# Output of a DFT surrogate for known or invented materials

When amorphous Si46La41Ta13 oxynitride with 16% N is calculated with ML-DFT-r2SCAN (remark: a learned potential made the glass), the energy of formation per atom is -3.0 eV per atom.
We ran ML-r2SCAN+U+rVV10 on RbLiCrCl6 (space group C2) and found that its electron band mass is 9 m_e.
When GaNiBi (space group F-43m) is calculated with ML-PBEsol + spin-orbit coupling, the electron-phonon resistivity at 300 K is 18 uOhm cm.
When β-AlxIn1−xGaO3 (x = 0.5)/β-Al0.5In0.25Ga1.25O3, pseudomorphic on β-In0.5Ga1.5O3(−201) is calculated with an ML model of a dielectric-dependent hybrid + spin-orbit coupling (remark: this method failed a lab check), the VBM of the first layer relative to the second layer is 0.1 eV.